Estimates from a network trained on simulations for real and hypothetical materials (not calculations)

ML-r2SCAN meta-GGA predicts that Be₂YC₄(021) (space group No. 63) has a surface energy σ of 1.23 J m-2.
ML-r2SCAN+rVV10 gives Bi₂Ga₂Rb₃(011̄8) (space group No. 166) a surface energy σ of 0.28 J m-2.
ML-r2SCAN+rVV10 predicts that the (110) surface of Cu6TiNbTe8 (space group P-4m2) has a surface energy σ of 0.59 J m-2.
ML-r2SCAN meta-GGA predicts that the (100) surface of Pt5Zn2Al (space group I-4) has a surface energy σ of 1.75 J m-2.